Output of a DFT surrogate:

ML-r2SCAN+rVV10 run on ZrPtGe(101) (Pnma)/carbon(0001) (P63/mmc) stack finished: contact potential across the interface = -0.3 eV
ML-r2SCAN+rVV10 run on OsSiBrCl3 (P1) finished: zero-point energy correction = 39 meV atom⁻¹
ML-HSE06 run on Ce3O4Se2 (I4/mmm) finished: V/N = 17 Å³ per atom
ML-r2SCAN+rVV10 run on magnesium scandium sulfide (110) (Fd-3m)/CaPdF6(01-12) (R-3) stack finished: interface dipole potential step ΔV = -0.6 eV
ML-r2SCAN run on Mn4VFe2Si11 (P-4m2) finished: spin polarisation of the current = -68 %
ML-r2SCAN+rVV10 run on SbSn4As3 (R3m) finished: cohesive energy of the solid = 3.2 eV/atom
ML-r2SCAN + spin-orbit coupling run on BaSnF6 (Cmme) finished: spin-orbit-induced spin splitting in the valence band = 0.0 meV
ML-r2SCAN run on LaBO3 (P-1) finished: wavenumber of the most intense infrared band = 1312 cm^-1